## amorphous Al71Si29 oxynitride with 32% N
an ML model of a learned potential results
specific mass: 2.89 g/cm3

## La<sub>6</sub>AuS<sub>5</sub> in C2/m
ML-r2SCAN results
plasma energy: 2.27 eV

## C<sub>20</sub>H<sub>20</sub>Br<sub>4</sub>O<sub>8</sub> in Imm2
ML-r²SCAN+rVV10 results
modulus of elasticity in shear: 6.2 GPa

## K<sub>2</sub>UTeO<sub>7</sub> in Ama2
ML-r2SCAN results
isotope-pure κ<sub>ph</sub> at T = 300 K, averaged over directions (BTE, r2SCAN): 1.29 W/mK

## KCrSnS<sub>4</sub> in Pm
ML-r2SCAN results
compression modulus: 37.5 GPa

## amorphous Si75Hf25 oxynitride with 50% N
ML-r²SCAN+rVV10 results
remark: a learned potential made the glass
formation energy per atom: -2.10 eV/atom

## Nb<sub>4</sub>Al<sub>21</sub>Si<sub>3</sub>B<sub>28</sub> in Cmcm, (100) face
ML-r2SCAN results
work function Φ: 4.49 eV

## Gd2Au5Al10Si2 in I4/mmm, (101) surface
ML-r2SCAN results
work function Φ: 4.17 eV